Surrogate-model predictions

Compound & Method & Remark & Interfacial work of separation [J/m²] \\
\hline
film of cubic TaN(100) on hexagonal Na$_3$Sb(0001) & ML-predicted r2SCAN+rVV10 & this method failed a lab check: work of separation & 0.6 \\
film of hexagonal Ru$_7$B$_3$(10-10) on α-Co$_2$Si(001) & ML-predicted r2SCAN+rVV10 & - & 5.3 \\
film of orthorhombic VB(010) on orthorhombic SrSn(001) & ML-predicted r2SCAN+rVV10 & - & 2.1 \\
Pmmn TaNi3(100) on Fm-3m LaH2(110) & ML-predicted r2SCAN+rVV10 & - & 1.9 \\
Fd-3m LiZn(111) on Fm-3m Cu(100) & ML-predicted r2SCAN+rVV10 & - & 2.2 \\
film of monoclinic Ni$_3$Sn$_4$(100) on orthorhombic BaPd(010) & ML-predicted r2SCAN+rVV10 & - & 1.6 \\
Fm-3m YH2(111) on I4/mmm TiGa3(001) & ML-predicted r2SCAN+rVV10 & - & 1.9 \\
film of rhombohedral CuRhO$_2$(01-12) on tetragonal AlInAs$_2$(001) [zincblende (100)] & ML-predicted r2SCAN+rVV10 & - & 1.2 \\